Estimates for ideal, clean interfaces

When the cubic PbSe(100)/tetragonal Ba2OTe(001) interface is calculated with ML-r2SCAN+rVV10, the work of separation is 0.46 J/m².
When the L12 VRh3(110)/rhombohedral Ni3C(10-14) interface is calculated with ML-r2SCAN+rVV10, the work of separation is 5.14 J/m².
When F-43m ZrCoBi(100) on Pbam PbZrO3(001) is calculated with ML-r2SCAN+rVV10, the work of separation is 1.76 J/m².
We ran ML-r2SCAN+rVV10 on the cubic MgAu(100)/monoclinic MgWO4(11-1) interface (remark: this method failed a lab check: work of separation) and found that its work of separation is 1.38 J/m².
When the trigonal PtSe2(0001)/D022 NbGa3(001) interface is calculated with ML-r2SCAN+rVV10, the work of separation is 1.18 J/m².
We ran ML-r2SCAN+rVV10 on Fm-3m InTe(111) on I4/mcm Mo2B(001) and found that its work of separation is 2.62 J/m².
When the tetragonal Ta5Si3(110)/cubic MgAg(110) interface is calculated with ML-r2SCAN+rVV10, the work of separation is 2.59 J/m².
When the cubic LuRh2(100)/C15 HfMo2(110) interface is calculated with ML-r2SCAN+rVV10, the work of separation is 4.78 J/m².